Estimates, from a fitted model

# ML-estimated Debye θ [kelvins]; ML-estimated temperature of fusion [K]; ML-estimated mean atomic volume [Å^3]; ML-estimated thermal conductivity λ [W/(m K)]
tetragonal LuNi4P0.4As1.6 (space group P42/mnm, No. 136) | 350 1579 13.6 9.1
PRuS3 | 270 953 19.3 7.1
MnO2In | 370 1705 13.1 13.1
FeC | 650 1736 8.4 26.4
TiNiBi | 270 1406 18.4 7.9
CoC6 | 810 1701 8.6 50
SbPd2 | 190 1223 16.9 14.8
VZn0.644Mg0.056Sb2 | 250 1131 21 2.90
cubic Er3Sb13Rh4 (space group Pm-3n, No. 223) | 250 1373 23 6.0
tetragonal CaCo0.92Si3W0.08 (space group I4mm, No. 107) | 460 1380 16.2 18.6
KGaS2 | 250 1174 25 2.77
Sb2PdC2 | 240 1040 18.6 13.5
cubic YGdPd (space group F-43m, No. 216) | 180 1326 25 7.2
Rb2SiAg8S7 | 160 1012 23 0.247
MgAsRh | 310 1439 16.2 8.5
Sm2Pt2O7 | 410 2006 12.4 5.7
Zn5Cr | 310 979 15.0 20.6
NiPtAl5 | 430 1376 15.1 36.9
Li5In2 (space group R-3m) | 290 793 18.6 33.7
Cd4Rh7As6 | 270 1319 16.3 10.2
Nb3Se7 | 220 1464 22 3.19
KPr2CuS4 | 270 1465 25 1.43
EuSiNi | 250 1385 20 10.4
TbMn2AgGe3 | 320 1324 17.5 5.6